Machine-learning estimates, not calculations

surrogate r²SCAN+rVV10 run on P4/mmm Sr2Nb5O9(001) on F-43m ZnSe(110) (remark: this method failed a lab check: work of separation) finished: ideal work of separation = 0.78 J/m^2
surrogate r²SCAN+rVV10 run on CuAl (001) (C2/m)/PdSe2 (001) (Pbca) interface (remark: this method failed a lab check: work of separation) finished: ideal work of separation = 1.28 J/m^2
surrogate r²SCAN+rVV10 run on I4/mcm Mo5Si3(110) on Fm-3m Pt(110) finished: ideal work of separation = 5.1 J/m^2
surrogate r²SCAN+rVV10 run on TiRe (100) (Pm-3m)/ScAl3 (111) (Pm-3m) interface finished: ideal work of separation = 4.19 J/m^2
surrogate r²SCAN+rVV10 run on Fm-3m Co2FeSi(111) on Fm-3m Co2MnSi(111) finished: ideal work of separation = 6.19 J/m^2
surrogate r²SCAN+rVV10 run on Ti3AlC (100) (Pm-3m)/TaMoN (001) (P4/nmm) interface finished: ideal work of separation = 4.48 J/m^2
surrogate r²SCAN+rVV10 run on NiSb (10-10) (P63/mmc)/ZrN (100) (Fm-3m) interface finished: ideal work of separation = 1.39 J/m^2
surrogate r²SCAN+rVV10 run on Ti2GaC (0001) (P63/mmc)/Ti6O (0001) (P-31c) interface finished: ideal work of separation = 4.64 J/m^2
surrogate r²SCAN+rVV10 run on Th2N2Te (103) (I4/mmm)/SiC (110) (F-43m) interface finished: ideal work of separation = 2.07 J/m^2
surrogate r²SCAN+rVV10 run on MgCu2 (111) (Fd-3m)/NiS (10-11) (R3m) interface finished: ideal work of separation = 2.18 J/m^2
surrogate r²SCAN+rVV10 run on Al3Sc (111)/SiO2 (100) (rutile structure) interface (remark: this method failed a lab check: a work of adhesion's change between two substrates) finished: ideal work of separation = 0.43 J/m^2
surrogate r²SCAN+rVV10 run on CoSi2 (111) (Fm-3m)/RbNdSe2 (10-14) (R-3m) interface (remark: this method failed a lab check: work of separation) finished: ideal work of separation = 0.74 J/m^2